Estimated by a model fitted to DFT

P42/mnm IrO2(101) on P21/c Ba3As14(011) | ML-r2SCAN+rVV10 (remark: this method failed a lab check: work of separation) | interfacial work of separation 0.76 J/m^2
Ti5Si3 (10-11) (P63/mcm)/Ta5B6 (010) (Cmmm) | ML-r2SCAN+rVV10 | interfacial work of separation 4.92 J/m^2
WSi2 (001) (I4/mmm)/YSi2 (10-10) (P6/mmm) | ML-r2SCAN+rVV10 | interfacial work of separation 2.3 J/m^2
LaZn (110) (Pm-3m)/TiSe2 (0001) (P-3m1) | ML-r2SCAN+rVV10 | interfacial work of separation 1.73 J/m^2
HoTl (100) (Pm-3m)/Mg (10-11) (P63/mmc) | ML-r2SCAN+rVV10 | interfacial work of separation 1.71 J/m^2
P63/mmc Ti2InN(0001) on Fm-3m Ir(110) | ML-r2SCAN+rVV10 | interfacial work of separation 6.57 J/m^2
Ta5N6 (0001) (P63/mcm)/ZrMo2 (111) (Fd-3m) | ML-r2SCAN+rVV10 | interfacial work of separation 4.8 J/m^2
MgCu2 (110) (Fd-3m)/Sr2ZnN2 (110) (I4/mmm) | ML-r2SCAN+rVV10 (remark: this method failed a lab check: work of separation) | interfacial work of separation 1.66 J/m^2
Ni3Sn4 (100) (C2/m)/TaB (010) (Cmcm) | ML-r2SCAN+rVV10 | interfacial work of separation 4.55 J/m^2
TbN (100) (Fm-3m)/Na2PtO2 (001) (Immm) | ML-r2SCAN+rVV10 | interfacial work of separation 0.88 J/m^2
Al (100) (Fm-3m)/BaWO4 (001) (I41/a) | ML-r2SCAN+rVV10 (remark: this method failed a lab check: work of separation) | interfacial work of separation 0.58 J/m^2
Na2Te (110) (Fm-3m)/Dy2O3 (110) (Ia-3) | ML-r2SCAN+rVV10 | interfacial work of separation 0.75 J/m^2
WB2 (0001) (P63/mmc)/TaGe2 (0001) (P6222) | ML-r2SCAN+rVV10 | interfacial work of separation 5.23 J/m^2
Pd3Sn (111) (Pm-3m)/BaNbO3 (100) (Pm-3m) | ML-r2SCAN+rVV10 | interfacial work of separation 1.58 J/m^2
IrGe4 (10-10) (P3121)/AgScSe2 (10-12) (P-3m1) | ML-r2SCAN+rVV10 (remark: this method failed a lab check: work of separation) | interfacial work of separation 0.97 J/m^2
Al5C3N (0001) (P63/mmc)/LaScO3 (001) (Pnma) | ML-r2SCAN+rVV10 | interfacial work of separation 1.31 J/m^2
Pnnm InS(101) on I4/mcm BaTe2(101) | ML-r2SCAN+rVV10 | interfacial work of separation 0.61 J/m^2
MoO2 (100) (P42/mnm)/BaZnO2 (0001) (P3121) | ML-r2SCAN+rVV10 (remark: this method failed a lab check: work of separation) | interfacial work of separation 1.04 J/m^2
Pd (110) (Fm-3m)/ThN (100) (Fm-3m) | ML-r2SCAN+rVV10 | interfacial work of separation 3.7 J/m^2
P21/m ZrTe3(001) on Pnma CoB(210) | ML-r2SCAN+rVV10 | interfacial work of separation 1.04 J/m^2
SrCu2O2 (100) (I41/amd)/BaO2 (110) (I4/mmm) | ML-r2SCAN+rVV10 | interfacial work of separation 0.83 J/m^2
DyH2 (110) (Fm-3m)/Lu2O3 (110) (Ia-3) | ML-r2SCAN+rVV10 (remark: this method failed a lab check: work of separation) | interfacial work of separation 1.79 J/m^2
Ga (111) (Cmce)/TiN (100) (Fm-3m) | ML-r2SCAN+rVV10 | interfacial work of separation 1.09 J/m^2
PtS (101) (P42/mmc)/Cu2WS4 (001) (I-42m) | ML-r2SCAN+rVV10 | interfacial work of separation 0.24 J/m^2